Surrogate-model predictions

{"formula": "P4/mmm NbIr(100)/P4mm BaTiO₃(100) interface", "xc": "ML-estimated r2SCAN+rVV10", "remark": "this method failed a lab check: work of separation", "work of interfacial separation [J/m2]": 3.2}
{"formula": "F-43m InP(111)A/P-3m1 CaMg₂Sb₂(0001) interface", "xc": "ML-estimated r2SCAN+rVV10", "work of interfacial separation [J/m2]": 0.9}
{"formula": "R-3c LaCuO3(10-14) on Pnma LaRhO3(001)", "xc": "ML-estimated r2SCAN+rVV10", "remark": "this method failed a lab check: work of separation", "work of interfacial separation [J/m2]": 3.2}
{"formula": "P-43m Cu₃TaSe₄(110)/P-4m2 InGaSb₂(100) [zincblende (110)] interface", "xc": "ML-estimated r2SCAN+rVV10", "work of interfacial separation [J/m2]": 0.6}
{"formula": "Fd-3m PrPt₂(110)/R32 Ni₃S₂(10-11) interface", "xc": "ML-estimated r2SCAN+rVV10", "work of interfacial separation [J/m2]": 2.1}
{"formula": "Bi(0001) on top of GaN(11−20) (wurtzite structure)", "xc": "ML-estimated r2SCAN+rVV10", "remark": "this method failed its lab check", "work of separation (WoS) [J/m2]": 0.6}
{"formula": "Fm-3m Xe(110)/Aea2 Si₂CN₄(100) interface", "xc": "ML-estimated r2SCAN+rVV10", "work of interfacial separation [J/m2]": 0.2}
{"formula": "I4₁md TaP(001)/Cmcm VB(010) interface", "xc": "ML-estimated r2SCAN+rVV10", "work of interfacial separation [J/m2]": 5.2}
{"formula": "Fm-3m VN(100)/I-42d AgInSe₂(110) interface", "xc": "ML-estimated r2SCAN+rVV10", "remark": "this method failed a lab check: work of separation", "work of interfacial separation [J/m2]": 0.8}
{"formula": "Pnma Ru2Si(001) on P63/mmc NiAs(10-11)", "xc": "ML-estimated r2SCAN+rVV10", "work of interfacial separation [J/m2]": 3.3}
{"formula": "P6₃/mcm Hf₅Al₃N(0001)/Fd-3m Si(111) interface", "xc": "ML-estimated r2SCAN+rVV10", "remark": "this method failed a lab check: work of separation", "work of interfacial separation [J/m2]": 3.7}
{"formula": "P6₃/mmc NiSb(0001)/Im-3m Ta(100) interface", "xc": "ML-estimated r2SCAN+rVV10", "work of interfacial separation [J/m2]": 5}
{"formula": "Ba(110) on top of ZrSi₂(001) (C49 structure)", "xc": "ML-estimated r2SCAN+rVV10", "remark": "this method has passed no lab check, and failed one on pairs that react", "work of separation (WoS) [J/m2]": 1.5}
{"formula": "P-6m2 WN(10-12)/Cmcm NiB(111) interface", "xc": "ML-estimated r2SCAN+rVV10", "work of interfacial separation [J/m2]": 4.5}
{"formula": "P63/mmc AuSn(0001) on P-6m2 WC(11-20)", "xc": "ML-estimated r2SCAN+rVV10", "work of interfacial separation [J/m2]": 2.8}
{"formula": "Rh(111) on top of Si₃N₄(0001) (β-silicon nitride structure)", "xc": "ML-estimated r2SCAN+rVV10", "remark": "this method failed its lab check", "work of separation (WoS) [J/m2]": 2.7}
{"formula": "P6₃/mmc Co(10-11)/I4/mmm Pt₂Si(101) interface", "xc": "ML-estimated r2SCAN+rVV10", "work of interfacial separation [J/m2]": 3.1}
{"formula": "P42/nmc HfO2(001) on I4/mmm K2HgO2(001)", "xc": "ML-estimated r2SCAN+rVV10", "work of interfacial separation [J/m2]": 0.3}
{"formula": "P63/mmc Lu(0001) on P-3m1 SrMg2N2(0001)", "xc": "ML-estimated r2SCAN+rVV10", "remark": "this method failed a lab check: work of separation", "work of interfacial separation [J/m2]": 1.9}
{"formula": "Pm-3m Ni₃Si(100)/P6₃/m Nb₃S₄(10-10) interface", "xc": "ML-estimated r2SCAN+rVV10", "work of interfacial separation [J/m2]": 2.4}
{"formula": "P-3m1 Sc₂C(0001)/R-3m Bi₄Se₃(0001) interface", "xc": "ML-estimated r2SCAN+rVV10", "work of interfacial separation [J/m2]": 2.6}
{"formula": "Pm-3m SmRh(100)/I-42d AgGaTe₂(110) interface", "xc": "ML-estimated r2SCAN+rVV10", "remark": "this method failed a lab check: work of separation", "work of interfacial separation [J/m2]": 2.2}
{"formula": "Fm-3m Au(111)/P6₃/mmc Zr₂InN(10-10) interface", "xc": "ML-estimated r2SCAN+rVV10", "work of interfacial separation [J/m2]": 2.4}
{"formula": "P2₁2₁2 Pd₇Se₄(010)/Cmcm TiSi₂(010) interface", "xc": "ML-estimated r2SCAN+rVV10", "work of interfacial separation [J/m2]": 3.4}